| compound | space group | case | theory | remark | result |
|---|---|---|---|---|---|
| C$_2$MnMo (001) | #141 | - | ML-r²SCAN | - | surface energy γ 1.37 J/m^2 |
| Sr3Ca3Zn2HgAs6 | C2/c | - | ML-r2SCAN+rVV10 | - | conduction-band effective mass 0.275 m_e |
| NiAs$_2$/AlAs(110) metal-semiconductor junction | - | - | ML-r²SCAN | - | interface energy per unit area 1.13 J/m^2 |
| KTlS | P3m1 | - | ML-r2SCAN+rVV10 | - | m$_h$* 1.04 m_e |
| Ni(111) on NaCl(001) (rock salt structure) | - | - | ML-r2SCAN+rVV10 with HSE06 band edges | - | Φ$_{Bn}$ 2.73 eV |
| amorphous Hf73B20Zn7 oxide | - | - | ML-r2SCAN with HSE06's shift | a learned potential made the glass; this method failed a lab check | predicted optical band gap (Tauc) 5.54 eV |
| Cl$_3$Zr$_5$ (110) | #35 | - | an ML model of the study of adsorption in HSE06 (starting from r2SCAN's structures) | - | hydrogen adsorption energy calculated with the HSE06 hybrid functional -0.94 eV |
| NbN/Cd$_2$SeTe(110) metal-semiconductor junction | - | - | ML-r2SCAN with HSE06 band edges | this method failed a lab check | Φ$_{Bn}$ -0.02 eV |
| InGaAs$_2$(112) [P$\bar{4}$m2] [zincblende (110)] with a CsN$_3$(110) [I4/mcm] overlayer | - | - | ML-r2SCAN+rVV10 with HSE06 band edges | - | hole barrier from CsN$_3$ into InGaAs$_2$ -0.78 eV |
| Al$_2$GeO$_5$ (001) | #20 | from the bulk band edges | ML-HSE | - | ionization potential (IP) 8.39 eV |
| AsO$_5$Sb | #19 | Si at the Sb position (Si$_{Sb}$) | ML-HSE | further charges may be stable | ε(+/0) − E$_v$ 1.09 eV |
| film of La(001) on Mo$_2$C(101) (ζ-Fe2N structure) | - | - | ML-r2SCAN+rVV10 | this method failed a lab check | separation work 3.21 J/m^2 |
| Ir$_3$N$_9$Se$_4$ | #65 | - | ML-r²SCAN | - | ρ(300 K) 55 μΩ-cm |
| CrIr$_3$ | #59 | - | ML-r²SCAN | - | modulus of elasticity in shear 179 GPa |
| ClI$_3$SrZn (110) | #14 | - | ML-r²SCAN | - | surface energy γ 0.12 J/m^2 |
| CsNb(PO4)2 | C2/m | - | ML-HSE | - | predicted VBM–CBM gap 4.26 eV |
| amorphous Nb37La36Ti27 oxide | - | - | ML-r2SCAN+rVV10 | a learned potential made the glass | energy of formation from the elements -3.36 eV/atom |
| glassy Al$_{29.6}$La$_{11.5}$O$_{53.6}$N$_{5.3}$ | - | - | an ML model of a learned potential | - | mass density 4.14 g/cm^3 |
| As (arsenic) | #194 | Rh as a dilute alloying solute | ML-r2SCAN+rVV10 | - | enthalpy of solution from the pure element 0.01 eV |
| Ca$_2$Pt$_9$Sc$_8$ | #139 | neutral missing Sc atom (V$_{Sc}$), Sc-rich | ML-r²SCAN | - | formation energy 2.20 eV |
| La$_{0.5}$Bi$_{0.5}$Al$_{0.25}$Sc$_{0.75}$O$_3$/NaSbO$_3$ interface, pseudomorphic on LaGaO$_3$(001) | - | - | an ML model of a dielectric-dependent hybrid+SOC | this method failed a lab check | hole barrier from La$_{0.5}$Bi$_{0.5}$Al$_{0.25}$Sc$_{0.75}$O$_3$ into NaSbO$_3$ 1.70 eV |
| Ni (nickel) | - | Nb as a dilute alloying solute | ML-r²SCAN | - | enthalpy of solution from the pure element -0.56 eV |
| amorphous Al63Sr37 oxynitride with 11% N | - | - | ML-r2SCAN+rVV10 | a learned potential made the glass | energy of formation from the elements -3.02 eV/atom |
| C$_6$H$_2$Cl$_3$NO$_2$ (02$\bar{3}$) | #2 | - | ML-r²SCAN | - | ionization potential (IP) 6.08 eV |
| Sb(0001) on ReB2(11−20) (rhenium diboride structure) | - | - | ML-r2SCAN+rVV10 | this method failed a lab check | separation work 1.78 J/m^2 |
| glassy La$_{24.7}$Sr$_{22.2}$Al$_{3.5}$O$_{19.8}$N$_{29.8}$ | - | - | ML-r2SCAN+rVV10 | a learned potential made the glass | E 53 GPa |
| C$_4$HCl$_2$NS$_2$ | #14 | - | ML-r2SCAN+rVV10 | - | m$_h$* 4.4 m_e |
| Re (rhenium) | #194 | Ru as a dilute alloying solute | ML-r²SCAN | - | enthalpy of solution from the pure element -0.37 eV |
| BW$_3$ (11$\bar{2}$3) | #167 | - | ML-r²SCAN | - | work function Φ 4.75 eV |
| Cd$_2$Mg$_5$O$_8$Sr | #14 | - | ML-HSE06+D3 | - | predicted VBM–CBM gap 3.38 eV |
| Mg (elemental magnesium) | #225 | Ge as a dilute alloying solute | ML-r²SCAN | - | enthalpy of solution from the pure element -0.26 eV |
| amorphous W54Ir46 | - | - | ML-r²SCAN | a learned potential made the glass | mass density 16.38 g/cm^3 |